Surrogate-model predictions for possibly hypothetical materials

ML-hybrid DFT (HSE06) gives an Al dopant on a Mg site (Al_Mg) in MgN₂Zn₂ (P3̄m1) (remark: further charges may be stable) a charge-state transition level (0/+1) referenced to the VBM of 1.44 eV.

ML-hybrid DFT (HSE06) predicts that a native O interstitial (Oᵢ) in Mg₅O₄Se (R3m) (remark: further charges may be stable) has a charge-state transition level (0/+1) referenced to the VBM of 0.01 eV.

ML-r2SCAN+rVV10 with HSE06 band edges predicts that a Pd dopant on a Ge site (Pd_Ge) in Ag₂CdGeSe₄ (I4̄2m) (remark: further charges may be stable) has a charge-state transition level (0/+1) referenced to the VBM of 0.28 eV.

ML-hybrid DFT (HSE06) gives a native Se interstitial (Seᵢ) in Be₂HgSe₃ (Cmc2₁) (remark: further charges may be stable) a charge-state transition level (0/+1) referenced to the VBM of 0.49 eV.

ML-r2SCAN with HSE06 band edges predicts that a F dopant on an O site (F_O) in BZO (BaZrO₃) (R3̄c) (remark: further charges may be stable) has a charge-state transition level (0/+1) referenced to the VBM of 4.71 eV.

ML-hybrid DFT (HSE06) predicts that an O vacancy (V_O) in OS₂Y₂ (P2₁/c) (remark: further charges may be stable) has a charge-state transition level (0/+1) referenced to the VBM of 2.63 eV.

ML-hybrid DFT (HSE06) predicts that a Mg dopant on an Ag site (Mg_Ag) in AgAlSe₃Zn (Cmcm) (remark: further charges may be stable) has a charge-state transition level (0/+1) referenced to the VBM of 1.51 eV.

ML-hybrid DFT (HSE06) gives Ba on Rb's site in Rb2WO4 (C2/m) (remark: further charges may be stable) a charge-state transition level (0/+1) referenced to the VBM of 5.27 eV.

ML-hybrid DFT (HSE06) predicts that a F dopant on an O site (F_O) in Hg₂O₃Sr (P2₁2₁2₁) (remark: further charges may be stable) has a charge-state transition level (0/+1) referenced to the VBM of 1.95 eV.

ML-r2SCAN with HSE06 band edges predicts that a Ga vacancy (V_Ga) in GaO₃Sc (C2/m) (remark: further charges may be stable) has a charge-state transition level (0/+1) referenced to the VBM of 1.37 eV.

ML-r2SCAN with HSE06 band edges predicts that a La dopant on a Mg site (La_Mg) in magnesium silicon arsenide (MgSiAs₂) (I4̄2d) (remark: further charges may be stable) has a charge-state transition level (0/+1) referenced to the VBM of 1.70 eV.

ML-hybrid DFT (HSE06) predicts that P vacancy in Cd2SnGeP4 (I-4) (remark: further charges may be stable) has a charge-state transition level (0/+1) referenced to the VBM of 0.63 eV.